Machine-learning estimates, not calculations

* baddeleyite (zirconium dioxide), N_{O}–S_{O} pair: ML-estimated hybrid DFT (HSE06) (remark: shallow levels aren't counted) transition level above valence band (+5/+3) 1.32 eV
* α-quartz silicon dioxide, Y_{Si}–v_{Si} pair: ML-predicted hybrid DFT (HSE06) (remark: shallow levels aren't counted) transition level above valence band (-1/-2) 4.47 eV
* diamond cubic Si in Fd-3m, Ag on Si's site next to Sb on Si's site: ML-estimated hybrid DFT (HSE06) (remark: shallow levels aren't counted) transition level above valence band (+1/0) 0.35 eV
* ferroelectric orthorhombic hafnia, v_{Hf}–Mn_{i} pair: estimated hybrid DFT (HSE06) (remark: shallow levels aren't counted) transition level above valence band (-1/-2) 3.26 eV
* rutile TiO2 in P42/mnm, La on Ti's site next to Nb on Ti's site: ML-estimated hybrid DFT (HSE06) (remark: shallow levels aren't counted) transition level above valence band (+2/+1) 0.35 eV
* theta-Al2O3 in C2/m, S on O's site next to Ti on Al's site: ML-predicted hybrid DFT (HSE06) (remark: shallow levels aren't counted) transition level above valence band (+3/+1) 0.67 eV
* 4H-silicon carbide, La_{Si}–Zn_{C} pair: ML-estimated hybrid DFT (HSE06) (remark: shallow levels aren't counted) transition level above valence band (+2/+1) 0.45 eV
* wurtzite GaN in P63mc, Fe on Ga's site next to interstitial vanadium (V, which isn't a vacancy): estimated hybrid DFT (HSE06) (remark: shallow levels aren't counted) transition level above valence band (+1/0) 2.37 eV
* ordered Hf0.5Zr0.5O2 in Pc, Ca_{Hf}–Sr_{Zr} pair, ordered alloy: ML-predicted hybrid DFT (HSE06) (remark: shallow levels aren't counted) transition level above valence band (0/-2) 1.29 eV
* zincite (zinc(II) oxide), Ge_{Zn}–Zn_{i} pair: ML-hybrid DFT (HSE06) (remark: shallow levels aren't counted) transition level above valence band (+4/+2) 1.16 eV
* bixbyite In2O3 in Ia-3, C on In's site next to Mo on In's site: surrogate hybrid DFT (HSE06) (remark: shallow levels aren't counted) transition level above valence band (+4/+3) 1.49 eV
* beta-gallium(III) oxide, Li_{i}–O_{i} pair: ML-predicted hybrid DFT (HSE06) (remark: shallow levels aren't counted) transition level above valence band (+2/+1) 0.97 eV
* wurtzite aluminum nitride in P6_3mc, Sr_{Al}–Ti_{Al} pair: estimated hybrid DFT (HSE06) (remark: shallow levels aren't counted) transition level above valence band (-1/-2) 5.5 eV
* MgO in Fm-3m, interstitial Cr next to interstitial F: estimated hybrid DFT (HSE06) (remark: shallow levels aren't counted) transition level above valence band (+1/0) 3.62 eV
* zinc-blende GaSb in F-43m, C on Sb's site next to Mo on Ga's site: estimated hybrid DFT (HSE06) (remark: shallow levels aren't counted) transition level above valence band (0/-1) 0.56 eV
* HfSiO4 (hafnium orthosilicate) in I4_1/amd, Cl_{O}–Te_{O} pair: estimated hybrid DFT (HSE06) (remark: shallow levels aren't counted) transition level above valence band (+5/+4) 0.31 eV
* InGaZnO4 in P2/m, La on In's site next to interstitial O, an ordered alloy: ML-predicted hybrid DFT (HSE06) (remark: shallow levels aren't counted) transition level above valence band (+2/+1) 0.28 eV